Neural-network predictions for known or invented materials

1. tetragonal sodium octafluoroprotactinate(V) (001) on an orthorhombic silver sulfate (001) substrate: ML-r2SCAN+rVV10 (remark: this method failed a lab check) work of separation 0.46 J/m²
2. K2La8UIn2Cu3S11 (P3m1): ML-DFT-r2SCAN shear modulus 27.2 GPa